Crystal & Space group & Case & Method & Remark & Result \\
\hline
HfNi2F & P6_3/mmc & - & ML-r2SCAN & - & free-carrier plasma frequency 3.26 eV \\
Zr0.7Mg0.3O1.7/monolayer WSe2 interface & - & - & ML-r²SCAN with hybrid band edges & a learned potential made the glass; this method failed a lab check & CBO (barrier for electrons) 1.72 eV \\
Zn(N3)2 (zinc diazide) & C2 & - & ML-HSE06 with spin-orbit coupling & - & estimated energy band gap 5.05 eV \\
Rb2MnCl4 (dirubidium manganese tetrachloride) & I4/mmm & (110) slab, from the bulk band edges & ML-HSE06 & - & ionization potential (IP) 7.29 eV \\
orthorhombic K2PtS2 (001) deposited on B1 MgO (100) & - & - & ML-r²SCAN+rVV10 & this method failed a lab check & work of separation (WoS) 0.34 J/m2 \\
SiGe (110)/CaBi2 interface & - & - & ML-r²SCAN with HSE06 band edges & this method failed a lab check & electron Schottky barrier 0.81 eV \\
CdGaAlGeAs4 & P222 & (100) slab & ML-r2SCAN & - & surface energy 0.66 J/m2 \\
BaSe6Ge6 & Amm2 & Se and Ge on each other's sites, charge: 0 & ML-r2SCAN & - & formation energy of a pair of neighbouring anti-site defects 2.30 eV \\